Ca₂Cr₅Fe₃Pd₄ (C2/m), (001)-oriented surface by ML-r²SCAN => work function φ 3.04 eV
C₉H₈Ir₄O₂S (P1̄) by ML-r2SCAN+rVV10 => electron band mass 2.9 m₀
Cs₃MnO₄ (Imm2) by ML-r2SCAN+U => static dielectric constant ε_0 9.1
Tl₃ScTe₃ (P2₁/m), neutral vacant tellurium site (VTe), under tellurium-rich conditions by ML-r²SCAN => energy of formation 2.21 eV
cubic YRh₂(100)/orthorhombic GeAsSe(001) stack by ML-r2SCAN+rVV10 with HSE06 band edges (remark: this method failed a lab check) => electron Schottky barrier 1.31 eV
cubic silver(111)/cubic gadolinium oxide (110) stack by ML-r2SCAN+rVV10 (remark: this method failed a lab check) => work of separation per unit area 0.83 J m-2
MnSnRu₂ (Ama2) by ML-GGA-PBEsol => estimated bandgap 0.00 eV
La₂MgSn₂HgSe₂ (P4/mmm), (100)-oriented surface by ML-r²SCAN => work function φ 3.61 eV
amorphous Fe61Ca39 by ML-r²SCAN (remark: a learned potential made the glass) => energy of formation ΔE_f 0.17 eV/atom
cubic iron(110)/orthorhombic barium bromide (001) stack by ML-r2SCAN+rVV10 with HSE06 band edges (remark: this method failed a lab check) => electron Schottky barrier 1.59 eV
cubic lead fluoride (111)/cubic argon(111) stack by ML-r2SCAN+rVV10 (remark: this method failed a lab check) => work of separation per unit area 0.16 J m-2
Ca₆In₆Pd₈AuSe₉ (R3m) by ML-r²SCAN => room-temperature resistivity 59 μΩ cm
In0.8125Al0.1875P0.875Sb0.125/In0.5625Ga0.4375P0.5Sb0.5 on InAs0.9375P0.0625(110) by ML-HSE06+SOC (remark: this method failed a lab check) => hole barrier from In₀.₈₁₂₅Al₀.₁₈₇₅P₀.₈₇₅Sb₀.₁₂₅ into In₀.₅₆₂₅Ga₀.₄₃₇₅P₀.₅Sb₀.₅ -0.37 eV
V3Sb7 (Im-3m) by ML-r²SCAN => enthalpy of formation -0.02 eV/atom
AgBiSe₂ (Fd3̄m), interchange of one Ag atom and one Bi atom, charge: 0 by ML-r2SCAN+rVV10 => formation energy of a pair of neighbouring anti-site defects 0.74 eV
CdB₂S₄ (C2/m) by ML-r²SCAN => estimated bandgap 2.01 eV
strontium germanate/Pb₀.₅Ba₀.₅TiO₃ on a (001) BaTiO₃ substrate by an ML model of a dielectric-dependent hybrid+SOC (remark: this method failed a lab check) => electron barrier from SrGeO₃ into Ba₀.₅Pb₀.₅TiO₃ 1.17 eV
La0.5Y0.5ScO3/SrSnO3 on YScO3(001) by an ML model of a dielectric-dependent hybrid+SOC (remark: this method failed a lab check) => electron barrier from La₀.₅Y₀.₅ScO₃ into SrSnO₃ -2.60 eV
BaF₂ (Fm3̄m), lanthanum at the barium position (LaBa), optimal growth conditions for forming the defect by ML-r2SCAN with HSE06 band edges (remark: further charges may be stable) => defect formation energy with E_F halfway between the VBM and CBM -2.67 eV
CaMgGa₂O₅ (I4₁22) by ML-HSE => estimated bandgap 4.42 eV
CuCoMoO4 (Cmcm) by ML-r²SCAN => α_V/3 at room temperature 10.4 ppm/°C
Nb(110) on MgGa2O4(001) (spinel structure) by ML-r2SCAN+rVV10 with HSE06 band edges => electron Schottky barrier 0.85 eV
Ca (P63/mmc), dilute Sb solute by ML-r²SCAN => solution energy referenced to the solute's elemental chemical potential -2.28 eV
tetragonal cobalt(II) fluoride (100)/orthorhombic gold(III) oxide (010) heterostructure by ML-r2SCAN+rVV10 with HSE06 band edges => hole barrier from CoF₂ into Au₂O₃ -0.41 eV